Within ML-r2SCAN+D3, a-Ge–As–Te (23 at.% Ge, 23 at.% As and 54 at.% Te) (remark: a learned potential made the glass) is found to have an estimated energy gap excluding band tails of 1.00 eV.
Within ML-HSE06 hybrid DFT, amorphous Sb18As13Si55Ga14 (remark: a learned potential made the glass) is found to have an estimated energy gap excluding band tails of 1.77 eV.